Estimated by a model fitted to DFT

We ran ML-predicted r2SCAN+rVV10 on LiRhO₂ (0001) [R3̄m] on top of CuAlTe₂ (103) [I4̄2d] and found that its work per unit area to separate the interface into two free surfaces is 0.56 J/m².

When Cu (001) on top of Al-ended Ti₂AlC (0001) (211 MAX structure) is calculated with ML-predicted r2SCAN+rVV10 (remark: this method has passed no lab check, and failed one on pairs that react), the reversible work per unit area to separate the interface into two free surfaces is 3.36 J/m².

When NbO (100) [Pm3̄m] on top of TbZn (110) [Pm3̄m] is calculated with ML-predicted r2SCAN+rVV10, the work per unit area to separate the interface into two free surfaces is 2.79 J/m².

When LiZn (100) [Fd3̄m] on top of MoP (0001) [P6̄m2] is calculated with ML-predicted r2SCAN+rVV10, the work per unit area to separate the interface into two free surfaces is 2.97 J/m².

We ran ML-predicted r2SCAN+rVV10 on Ir (100) [Fm3̄m] on top of AgTaF₆ (110) [P4₂/mcm] (remark: this method failed a lab check: work of separation) and found that its work per unit area to separate the interface into two free surfaces is 1.1 J/m².

We ran ML-predicted r2SCAN+rVV10 on TiSb₂ (110) [I4/mcm] on top of NaCl (110) [Fm3̄m] (remark: this method failed a lab check: work of separation) and found that its work per unit area to separate the interface into two free surfaces is 0.39 J/m².

When P4/mmm TaRu(101) on I-42d CuInTe2(110) is calculated with ML-predicted r2SCAN+rVV10 (remark: this method failed a lab check: work of separation), the work per unit area to separate the interface into two free surfaces is 2.07 J/m².

We ran ML-predicted r2SCAN+rVV10 on Fm-3m Co2FeAl(111) on P63/mcm Sc5Ge3(0001) and found that its work per unit area to separate the interface into two free surfaces is 3.52 J/m².

We ran ML-predicted r2SCAN+rVV10 on Os (0001) on top of Bi₂O₃ (1̄01) (bismite structure) (remark: this method failed a lab check: a work of adhesion's change between two substrates) and found that its reversible work per unit area to separate the interface into two free surfaces is 1.55 J/m².

We ran ML-predicted r2SCAN+rVV10 on Sc₂C (0001) [P3̄m1] on top of Ge₂ON₂ (100) [Cmc2₁] (remark: this method failed a lab check: work of separation) and found that its work per unit area to separate the interface into two free surfaces is 4.53 J/m².

When Ba₂NF (101̄4) [R3̄m] on top of SrAs (101̄0) [P6̄2m] is calculated with ML-predicted r2SCAN+rVV10, the work per unit area to separate the interface into two free surfaces is 0.97 J/m².

When Ru₂B₃ (101̄2) [P6₃/mmc] on top of CrSb (101̄0) [P6₃/mmc] is calculated with ML-predicted r2SCAN+rVV10, the work per unit area to separate the interface into two free surfaces is 2.54 J/m².

We ran ML-predicted r2SCAN+rVV10 on Pr₂O₂Se (0001) [P3̄m1] on top of Ba₂ZnN₂ (001) [I4/mmm] and found that its work per unit area to separate the interface into two free surfaces is 0.79 J/m².

We ran ML-predicted r2SCAN+rVV10 on Os (101̄1) [P6₃/mmc] on top of Y₆WO₁₂ (101̄1) [R3̄] (remark: this method failed a lab check: work of separation) and found that its work per unit area to separate the interface into two free surfaces is 2.42 J/m².

When Ti₃AlC (110) [Pm3̄m] on top of ZnSe (100) [F4̄3m] is calculated with ML-predicted r2SCAN+rVV10 (remark: this method failed a lab check: work of separation), the work per unit area to separate the interface into two free surfaces is 2.68 J/m².

When Ag (110) [Fm3̄m] on top of Cs₂TeCl₆ (110) [Fm3̄m] is calculated with ML-predicted r2SCAN+rVV10 (remark: this method failed a lab check: work of separation), the work per unit area to separate the interface into two free surfaces is 0.38 J/m².

We ran ML-predicted r2SCAN+rVV10 on Cu (100) [Fm3̄m] on top of MgAl₂Se₄ (0001) [R3̄m] (remark: this method failed a lab check: work of separation) and found that its work per unit area to separate the interface into two free surfaces is 0.56 J/m².

When NbN (101̄2) [P6̄m2] on top of SrAg₅ (0001) [P6/mmm] is calculated with ML-predicted r2SCAN+rVV10, the work per unit area to separate the interface into two free surfaces is 2.34 J/m².

When Ta₅N₆ (0001) [P6₃/mcm] on top of MgTe (101̄0) [P6₃mc] is calculated with ML-predicted r2SCAN+rVV10 (remark: this method failed a lab check: work of separation), the work per unit area to separate the interface into two free surfaces is 1.37 J/m².

We ran ML-predicted r2SCAN+rVV10 on Au (111) [Fm3̄m] on top of Pd₃Sn (110) [Pm3̄m] and found that its work per unit area to separate the interface into two free surfaces is 2.53 J/m².

We ran ML-predicted r2SCAN+rVV10 on Fm-3m ZrB12(110) on R-3c RhF3(01-12) (remark: this method failed a lab check: work of separation) and found that its work per unit area to separate the interface into two free surfaces is 2.18 J/m².

We ran ML-predicted r2SCAN+rVV10 on Mo₂B (001) [I4/mcm] on top of ZrSe₃ (001) [P2₁/m] (remark: this method failed a lab check: work of separation) and found that its work per unit area to separate the interface into two free surfaces is 2.92 J/m².

When Pm-3m HoHg(100) on Fm-3m SrF2(111) is calculated with ML-predicted r2SCAN+rVV10 (remark: this method failed a lab check: work of separation), the work per unit area to separate the interface into two free surfaces is 0.81 J/m².

We ran ML-predicted r2SCAN+rVV10 on Mo₅Si₃ (110) [I4/mcm] on top of Li₂CN₂ (101) [I4/mmm] (remark: this method failed a lab check: work of separation) and found that its work per unit area to separate the interface into two free surfaces is 1.11 J/m².

We ran ML-predicted r2SCAN+rVV10 on Mo₂N (100) [I4₁/amd] on top of LaRh (001) [Cmcm] and found that its work per unit area to separate the interface into two free surfaces is 2.72 J/m².

We ran ML-predicted r2SCAN+rVV10 on Au (110) [Fm3̄m] on top of SnF₃ (110) [Fm3̄m] (remark: this method failed a lab check: work of separation) and found that its work per unit area to separate the interface into two free surfaces is 0.46 J/m².

We ran ML-predicted r2SCAN+rVV10 on Fm-3m Co2FeAl(100) on P6/mmm TaB2(10-11) and found that its work per unit area to separate the interface into two free surfaces is 4.38 J/m².

When Ru (101̄0) [P6₃/mmc] on top of Ca₂V₂O₇ (001) [P1̄] is calculated with ML-predicted r2SCAN+rVV10 (remark: this method failed a lab check: work of separation), the work per unit area to separate the interface into two free surfaces is 1.4 J/m².

When P6/mmm YbSi2(11-21) on P-3m1 SnSe2(0001) is calculated with ML-predicted r2SCAN+rVV10 (remark: this method failed a lab check: work of separation), the work per unit area to separate the interface into two free surfaces is 1.05 J/m².

When Fm-3m SrO(100) on Fm-3m NaI(100) is calculated with ML-predicted r2SCAN+rVV10, the work per unit area to separate the interface into two free surfaces is 0.34 J/m².

We ran ML-predicted r2SCAN+rVV10 on TbZn (111) [Pm3̄m] on top of GaSe (0001) [P6̄m2] (remark: this method failed a lab check: work of separation) and found that its work per unit area to separate the interface into two free surfaces is 1.84 J/m².

When Pb (111) on top of CaWO₄ (001) (scheelite structure) is calculated with ML-predicted r2SCAN+rVV10 (remark: this method failed a lab check: a work of adhesion's change between two substrates), the reversible work per unit area to separate the interface into two free surfaces is 0.31 J/m².